triclinic Cu2Ni3Ir2RhO5 [P-1, no. 2]; ML-r2SCAN; ferromagnetic stabilization energy relative to the lowest competing magnetic order: -8 meV per magnetic atom
triclinic ordered CaIn2.5Al2.5 [P-1, no. 2]; ML-r2SCAN; bare intraband plasma frequency ħω_p: 4.78 eV
hexagonal LaCu6Sn6 [P6/mmm, no. 191]; ML-r2SCAN; ε2^inter(1.5 eV): 37.3
CaCr2SnO6 [R3]; ML-r2SCAN+U shifted to the HSE06 gap; ideal PCE at 0.5 μm absorber thickness (direct transitions only): 0.0 %
Mn4Nb6Fe3Co2Sb [Cmmm]; ML-r2SCAN; spin polarization P at the Fermi energy: 10 %
cubic SnWSe2S2 [F-43m, no. 216]; ML-r2SCAN+rVV10; average volume per atom: 25.8 A^3/atom
orthorhombic Fe2Co12Re9Au [Amm2, no. 38]; ML-r2SCAN (remark: probably metallic, and in good metals electrons carry most of the heat); glass limit of κ_lat: 1.13 W/m-K
hexagonal CuZrSi3O9 [P-6c2, no. 188]; ML-r2SCAN; vibrational Helmholtz energy A_vib at 1000 K: -154 meV atom⁻¹
tetragonal Lu3Hf3GaFe4Ir6 [P4/mmm, no. 123]; ML-r2SCAN; minimum unscreened plasma energy over polarizations: 2.39 eV
orthorhombic Zr6Co5Cu [Immm, no. 71]; ML-r2SCAN; reflectance at 450 nm: 47.4 %
Mg10SeSF8 [Cm]; ML-r2SCAN; cohesive energy: 4.00 eV/atom
tetragonal Tm2Ti3Zn2TcPd [I4/mmm, no. 139]; ML-r2SCAN; ε2^inter(1.5 eV): 25.4